Estimates, from a fitted model

# ML-estimated work function [electronvolts]
Ba0.4Ca0.6PtO3 | 5.1
Ba2Mg9Cr2Pb3O9 | 3.3
Sc2Cu11Pb3O7 | 4.2
GeH6CBr3N | 4.8
MgBi2Se4 | 5.2
Lu4S3 | 2.9
TlBi0.51Sb0.49Te2 | 4.8
TlBi0.36Sb0.64Te2 | 4.8
BaAgHSe | 4.0
InTe0.95Se0.05 | 4.6
SrFe2N2 (I4/mmm, no. 139) | 2.7
Ga3As | 4.5
PdBr | 5.1
CeO2Pd | 3.3
PdCuO2 | 5.7
Tb2Fe12Sb7 | 4.2
TlBi0.15Sb0.85Te2 (R-3m, no. 166) | 4.7
BaAgSCl | 4.7
Rb2SeI6 | 5.1
BaCu0.4Co0.6SeF | 3.6
Cs1.84Rb0.16TeI6 | 4.9
CsAs2Ru2 | 1.9
NSi2 | 4.4
Se0.8S0.2 | 5.0